SrZn2GaSn in I4mm / ML-r²SCAN / ρλ along the worst axis: 28.3 ×10⁻¹⁶ Ω m²
Pt2Au in P-3m1 / ML-r²SCAN / ρλ along the worst axis: 8.1 ×10⁻¹⁶ Ω m²
ordered Ba0.5Sr0.5PdAl2 in Amm2 / ML-r²SCAN / ρλ along the worst axis: 25.3 ×10⁻¹⁶ Ω m²
Ag6Pd2Ga in Immm / ML-r²SCAN / ρλ along the worst axis: 14.5 ×10⁻¹⁶ Ω m²
Au2CuIn in Pmmn / ML-r²SCAN / ρλ along the worst axis: 10.3 ×10⁻¹⁶ Ω m²
Cu3Rh3SeS7 in R-3m / ML-r²SCAN / ρλ along the worst axis: 39.1 ×10⁻¹⁶ Ω m²
Ba25Al10Ir3Pd15 in Immm / ML-r²SCAN / ρλ along the worst axis: 102 ×10⁻¹⁶ Ω m²
ScZr4Fe5Sn5 in R3m / ML-r²SCAN / ρλ along the worst axis: 75 ×10⁻¹⁶ Ω m²
Sr2YTlO in P4/mmm / ML-r²SCAN+rVV10 / ρλ along the worst axis: 282 ×10⁻¹⁶ Ω m²
Ca3Nb3Co12Ge4Au8 in Pc / ML-r²SCAN / ρλ along the worst axis: 82 ×10⁻¹⁶ Ω m²
NiSi4 in P4/mmm / ML-r²SCAN / ρλ along the worst axis: 14.1 ×10⁻¹⁶ Ω m²
ZnRu2 in Cmcm / ML-r²SCAN / ρλ along the worst axis: 21.6 ×10⁻¹⁶ Ω m²
Sr10GeAsAu4 in I4/mcm / ML-r²SCAN / ρλ along the worst axis: 68 ×10⁻¹⁶ Ω m²
MnFeRhGe in Pmn21 / ML-r²SCAN / ρλ along the worst axis: 27.8 ×10⁻¹⁶ Ω m²
YbIn2 in P63/mmc / ML-r²SCAN / ρλ along the worst axis: 70 ×10⁻¹⁶ Ω m²
Ba2Cd3In5Ag2Sn2 in I4/mmm / ML-r²SCAN / ρλ along the worst axis: 58 ×10⁻¹⁶ Ω m²
Ba2MnNi3Ga4 in P4/mmm / ML-r²SCAN / ρλ along the worst axis: 57 ×10⁻¹⁶ Ω m²
Sr2Li3Zn8Ga4 in P-42m / ML-r²SCAN / ρλ along the worst axis: 20.5 ×10⁻¹⁶ Ω m²
Ce4Ni5Au in P4/mmm / ML-r²SCAN / ρλ along the worst axis: 31.1 ×10⁻¹⁶ Ω m²
Sr3MgZn in C2/m / ML-r²SCAN / ρλ along the worst axis: 38.0 ×10⁻¹⁶ Ω m²
CaRhAgGe2 in I-4m2 / ML-r²SCAN / ρλ along the worst axis: 13.7 ×10⁻¹⁶ Ω m²
NbMn2Zn3 in P4/mmm / ML-r²SCAN / ρλ along the worst axis: 29.9 ×10⁻¹⁶ Ω m²
Ca2Ag2Zn3 in C2/m / ML-r²SCAN / ρλ along the worst axis: 20.1 ×10⁻¹⁶ Ω m²
YMnFeGe2 in Imm2 / ML-r²SCAN / ρλ along the worst axis: 44.6 ×10⁻¹⁶ Ω m²
TiMoS3 in P21/m / ML-r²SCAN / ρλ along the worst axis: 78 ×10⁻¹⁶ Ω m²
Mg12Zn6Si in R-3 / ML-r²SCAN / ρλ along the worst axis: 17.0 ×10⁻¹⁶ Ω m²
SmRh2Sn2 in I4/mmm / ML-r²SCAN / ρλ along the worst axis: 20.2 ×10⁻¹⁶ Ω m²
BaSr3Fe2 in C2/m / ML-r²SCAN+rVV10 / ρλ along the worst axis: 73 ×10⁻¹⁶ Ω m²
Hf2Pd9Zn in P4/mmm / ML-r²SCAN / ρλ along the worst axis: 31.5 ×10⁻¹⁶ Ω m²
LaZnSi in C2/m / ML-r²SCAN / ρλ along the worst axis: 34.0 ×10⁻¹⁶ Ω m²
Ge6Pd2Ga in Immm / ML-r²SCAN / ρλ along the worst axis: 24.0 ×10⁻¹⁶ Ω m²
TaZr2NiIr2Co3 in Amm2 / ML-r²SCAN / ρλ along the worst axis: 35.8 ×10⁻¹⁶ Ω m²